At the ML-DFT (r2SCAN) level, a neutral Nb vacancy in CsNbW2Se6 (space group P-62m) (Nb-rich) shows a formation energy E_f of 5.23 eV.

At the ML-r2SCAN+rVV10 with HSE06 band edges level, Al on As's site in SiAs (space group C2/m) (remark: further charges may be stable) shows a trap level Et − Ev (0/-) of 0.57 eV.